# Values estimated by a neural network for known or invented materials (not simulated directly)

With ML-DFT (r2SCAN), we obtain for the (021) surface of TlCuHgSe<sub>3</sub> (Cm) a surface energy of 0.28 J/m². Calculations on BiCsSe (Pnma) with ML-DFT (r2SCAN) yield an electronic permittivity by r2SCAN of 5.90. Calculations on Y<sub>4</sub>AuAgAs<sub>2</sub> (R-3m) with ML-DFT (r2SCAN) yield an estimated band gap of 0.00 eV. Calculations on the rutile-type MgF<sub>2</sub>(100)–Tl(0001) interface with ML-r2SCAN+rVV10 with HSE06 band edges yield an electron barrier of 1.61 eV. With ML-r2SCAN+rVV10 with HSE06 band edges, we obtain for hexagonal PtSn(10-10) on a monoclinic Ag<sub>2</sub>SiS<sub>3</sub>(001) substrate (remark: this method failed a lab check) an electron barrier of 1.21 eV. With ML-r2SCAN+rVV10, we obtain for a-Se-P-Si (8 at.% P and 6 at.% Si, balance Se) (remark: a learned potential made the glass) a Young's modulus of 12.2 GPa. With ML-DFT (r2SCAN), we obtain for the (110) surface of Ba<sub>4</sub>Zn<sub>4</sub>Ga<sub>3</sub>Pb (P-4) a surface energy of 0.58 J/m². With ML-r2SCAN+D4, we obtain for the (100) surface of GeC<sub>8</sub>S<sub>4</sub>F<sub>12</sub> (P2<sub>1</sub>/c) a surface energy of 0.08 J/m².